Machine-learning estimates for real and hypothetical materials (not simulated directly)

[ML-r²SCAN] As1 B2 Pd8 (C2/m, no. 12): elastic tensor component C13 = 141 GPa
[ML-r²SCAN] Ti4Ir2As (Cmcm): 400–700 nm absorption cross section per volume of a sphere in water in the small-particle limit = 11.2 μm²/μm³
[ML-r²SCAN] In6 Mg4 Pt5 (R3m, no. 160): ρ0 × λ = 14.1 ×10⁻¹⁶ Ω m²
[ML-r²SCAN] Hf3InC2 MAX phase: electrical resistivity times electron mean free path (ρ·λ) for transport along the best axis = 17.2 ×10⁻¹⁶ Ω m²